Note: every value here is a machine-learned estimate of the named method's result; none was calculated or measured. Some random noise has been added.

Checked the ML-HSE06 association energy for neutral pair from neutral constituents (positive if bound) for the strontium-molybdenum pair (SrB–MoB) in hexagonal boron nitride and got 2.24 eV.
Checked the ML-HSE06 association energy (positive if bound) for neutral defects for the Nb–Al complex (Nb_In–Al_Ga) in CuAu-I ordered InGaAs2 (P-4m2, ordered alloy structure) and got 0.46 eV.
Next is a Bi–P defect pair (BiGa–PO) in beta-gallium(III) oxide, where ML-HSE06 puts the binding energy (positive if they attract) (between neutral defects) at 2.8 eV.
Modelling Te on O's site next to interstitial Sc in rutile SnO2 (P42/mnm) with ML-HSE06, one finds that the binding energy (> 0 is attractive) for neutral pair from neutral constituents is 0.3 eV.
Turning to the first-neighbour pair formed by Ru on the Te sublattice and the Li_Te substitutional defect in single-layer MoTe2, the ML-HSE06 pair stabilization energy (energy saved by combining two neutral defects into a neutral complex) amounts to 0.7 eV.
